Predictions of a model fitted to DFT.

Compound	Space group	Functional	Predicted energy band gap [eV]
ordered Sc2Se2.5S0.5	F222	ML-HSE06 with spin-orbit coupling	1.06
Rb3SiS3	Pa-3	ML-DD-r2SCANH with spin-orbit coupling	5.02
Sb4O4BrF3	Pc	ML-DD-r2SCANH with spin-orbit coupling	4.97
BaSeCl	Immm	ML-HSE06 hybrid DFT	2.27
Ba2Sr2Hf3O10	P-1	ML-HSE06 hybrid DFT	5.26
Ag2Rh2UO6	C2/m	ML-HSE06 hybrid DFT	2.11
CuSi2O5	Pmma	ML-HSE06 hybrid DFT	4.50
Li3SnO4	P2/c	ML-HSE06 hybrid DFT	2.22
Be3TeS2	P3_1	ML-DD-RSH-CAM with spin-orbit coupling	3.59
Li2GeMoF8	P-1	ML-HSE06 hybrid DFT	3.12
YPt2Bi2	P2_1/m	ML-HSE06 hybrid DFT	0.00
CsTlSnS3	P-1	ML-HSE06 hybrid DFT	2.77